{"formula": "Ra2YSbO6", "sg": "No. 14", "xc": "ML-r2SCAN", "hole mass [m_e]": 3.5}
{"formula": "CoPtGa2O6", "sg": "P-31m", "xc": "ML-r2SCAN+U", "hole mass [m_e]": 4.5}
{"formula": "CsLiCeO3", "sg": "No. 63", "xc": "ML-r2SCAN", "hole mass [m_e]": 3.4}
{"formula": "SiReO4", "sg": "No. 62", "xc": "ML-r2SCAN", "hole mass [m_e]": 2.22}
{"formula": "Nd2NiO4", "sg": "No. 139", "xc": "ML-r2SCAN+U", "hole mass [m_e]": 0.95}
{"formula": "Rb2MnAs2S6", "sg": "No. 14", "xc": "ML-r2SCAN+rVV10", "hole mass [m_e]": 7.8}
{"formula": "AgZrP2O7", "sg": "No. 14", "xc": "ML-r2SCAN+U", "hole mass [m_e]": 15.9}
{"formula": "MnAs2S4", "sg": "No. 12", "xc": "ML-r2SCAN+rVV10", "hole mass [m_e]": 1.48}
{"formula": "Ga2Hf2O7", "sg": "Imma", "xc": "an ML model of a calculation of effective masses (r2SCAN on HSE06's structure, without spin-orbit coupling)", "mean hole mass [mₑ]": 2.04}
{"formula": "Ba4P2O", "sg": "No. 107", "xc": "ML-r2SCAN+rVV10", "hole mass [m_e]": 0.51}
{"formula": "Hg4In2As3I5", "sg": "Amm2", "xc": "ML-HSE06 with spin-orbit coupling where it matters, averaged at 300 K", "mean hole mass in HSE06 [mₑ]": 0.54}
{"formula": "RbIn2Br7", "sg": "No. 33", "xc": "ML-r2SCAN+rVV10", "hole mass [m_e]": 7.7}
{"formula": "C18H30N4Co8S2", "sg": "No. 1", "xc": "ML-r2SCAN+rVV10", "hole mass [m_e]": 12.1}
{"formula": "K2MnV4O12", "sg": "No. 14", "xc": "ML-r2SCAN+U", "hole mass [m_e]": 14.7}
{"formula": "Zn9Mn3(AsO4)8", "sg": "No. 2", "xc": "ML-r2SCAN+U", "hole mass [m_e]": 20.0}
{"formula": "Na2LiBr3", "sg": "No. 71", "xc": "ML-r2SCAN+rVV10", "hole mass [m_e]": 1.89}
{"formula": "LiLa3Ag2Mo6O24", "sg": "No. 164", "xc": "ML-r2SCAN", "hole mass [m_e]": 15.8}
{"formula": "CoV(PO4)2", "sg": "No. 11", "xc": "ML-r2SCAN+U", "hole mass [m_e]": 7.9}
{"formula": "CsLiZrS3", "sg": "Cmcm", "xc": "ML-r2SCAN+rVV10", "hole mass [m_e]": 0.81}
{"formula": "MgWMo2Se6", "sg": "No. 12", "xc": "ML-r2SCAN+rVV10", "hole mass [m_e]": 1.17}
{"formula": "InAsSe2S2", "sg": "No. 1", "xc": "ML-r2SCAN+rVV10", "hole mass [m_e]": 0.96}
{"formula": "KRh2Te3", "sg": "No. 166", "xc": "ML-r2SCAN+rVV10", "hole mass [m_e]": 1.13}
{"formula": "Mg4Si2O7(OH)2", "sg": "No. 44", "xc": "ML-r2SCAN+rVV10", "hole mass [m_e]": 6.2}
{"formula": "Cs2NaTlHg5Br8", "sg": "Pm", "xc": "ML-r2SCAN+rVV10", "hole mass [m_e]": 1.00}